Surrogate-model predictions

ML-predicted r2SCAN+rVV10 gives Ag₂BaS₂ (0001) covered by CoPt (001) (remark: this method failed a lab check: work of separation) a work of separation of 1.61 J/m².
ML-predicted r2SCAN+rVV10 predicts that Ga₂O₃ (100) (β-gallia type) covered by Ba (110) (remark: this method failed a lab check: a work of adhesion's change between two substrates) has a work of separation of 1.21 J/m².
ML-predicted r2SCAN+rVV10 predicts that Al-terminated 211 MAX-type Nb₂AlC (0001) covered by Os (0001) (remark: this method has passed no lab check, and failed one on pairs that react) has a work of separation of 4.75 J/m².
ML-predicted r2SCAN+rVV10 predicts that hexagonal La (0001) covered by Sc₂C (10-10) has a work of separation of 2.05 J/m².
ML-predicted r2SCAN+rVV10 predicts that Hf₃AlN (001) covered by MgPd (111) has a work of separation of 3.2 J/m².
ML-predicted r2SCAN+rVV10 gives RuAl(110) on PtSi(111) (MnP structure) (remark: this method has passed no lab check, and failed one on pairs that react) a work of separation of 3.62 J/m².
ML-predicted r2SCAN+rVV10 gives Pnma Ir3Si4(100) on P21/c Pd7Se2(001) a work of separation of 3.69 J/m².
ML-predicted r2SCAN+rVV10 predicts that LaB₆ (111) covered by B₁₃C₂ (0001) has a work of separation of 3.46 J/m².
ML-predicted r2SCAN+rVV10 predicts that Cmcm VB(001) on Cmcm Pd3Te2(010) has a work of separation of 3.43 J/m².
ML-predicted r2SCAN+rVV10 gives SrZn₂As₂ (10-11) covered by KF (100) a work of separation of 0.36 J/m².
ML-predicted r2SCAN+rVV10 predicts that tetragonal HfO₂ (001) covered by Co₂MnSn (111) (remark: this method failed a lab check: work of separation) has a work of separation of 1.84 J/m².
ML-predicted r2SCAN+rVV10 predicts that SiO₂ (101) (I-42d) covered by WN (0001) (remark: this method failed a lab check: work of separation) has a work of separation of 2.71 J/m².